Properties predicted by machine learning for materials that may not exist (not simulated directly)

| compound | space group | system | method | remark | result |
|---|---|---|---|---|---|
| HfO2 | P21/c | Fe on Hf's site | ML-DFT-HSE06 | further charges may be stable | E(1+/0) - E_VBM 0.34 eV |
| PbZr₀.₂₅Ti₀.₇₅O₃/NaNb₀.₅Sb₀.₅O₃ heterostructure, coherently strained to (001)-oriented SrTiO₃ | - | - | an ML model of a dielectric-dependent hybrid + SOC | this method failed a lab check | conduction-band edge of NaNb₀.₅Sb₀.₅O₃ above that of PbZr₀.₂₅Ti₀.₇₅O₃ 0.66 eV |
| Zr₁₀Ti₅Sn₂Mo₄ | #99 | - | ML-DFT-r2SCAN | - | ΔEf -0.14 eV per atom |
| amorphous Ti53La31Ni11Ta5 oxide | - | - | ML-r²SCAN+rVV10 | a learned potential made the glass | formation energy per atom -3.39 eV per atom |
| amorphous Ta65Mg35 oxide | - | - | ML-DFT-r2SCAN | a learned potential made the glass | static relative permittivity εr 16.2 |
| tetragonal VNi₃ (112) on tetragonal AlInAs₂ (100) [zincblende (110)] | - | - | ML-r²SCAN+rVV10 with HSE06 band edges | this method failed a lab check | n-SBH 0.39 eV |
| Gd7BiNb8O32 | C2 | - | ML-r²SCAN, quasi-harmonic to first order | - | r²SCAN orientation-averaged coefficient of linear thermal expansion at room temperature 9.9 ×10⁻⁶ K⁻¹ |
| Pt2SnSb | P-6m2 | (11-20) surface | ML-DFT-r2SCAN | - | E_surf 0.99 J/m² |
| NH₄NaLi₂(SO₄)₂ | #5 | - | ML-DFT-HSE06 | - | estimated bandgap 7.40 eV |
| hexagonal Ru (10-10)/cubic BP (100) | - | - | ML-r²SCAN+rVV10 | this method failed a lab check | work of separation W_sep 4.12 J/m² |
| cubic KMnF₃ (110) grown on chalcopyrite CuAlTe₂ (110) | - | - | ML-r²SCAN+rVV10 with HSE06 band edges | - | valence-band edge of KMnF₃ above that of CuAlTe₂ -2.49 eV |
| PaInBPb2S7 | R-3 | - | ML-DD-r²SCANH with spin-orbit coupling | - | estimated bandgap 1.47 eV |
| CuBe₂AlO₄ | #166 | - | ML-DFT-HSE06 | - | electronic contribution to the dielectric constant 3.87 |
| HfSnS3 | Pnma | V on Hf's site | ML-r²SCAN+rVV10 with HSE06 band edges | further charges may be stable | E(0/1-) - E_VBM 0.48 eV |
| PbTiO₃/Ca₀.₅Pb₀.₅Sn₀.₅Ti₀.₅O₃ heterostructure, coherently strained to (001)-oriented SrTiO₃ | - | - | an ML model of a dielectric-dependent hybrid + SOC | this method failed a lab check | conduction-band edge of Ca₀.₅Pb₀.₅Sn₀.₅Ti₀.₅O₃ above that of PbTiO₃ 1.03 eV |
| YbAl₄Ga₃B₄O₁₈ | #2 | - | ML-DFT-r2SCAN | - | me* 40 m_e |